Machine-learning estimates, not calculations

At the estimated r2SCAN+rVV10 level, the Sc-terminated ScB$_2$(11$\bar{2}$1)/K(110) interface (remark: this method has passed no lab check, and failed one on pairs that react) shows a work of separation (WoS) of 0.57 J m-2.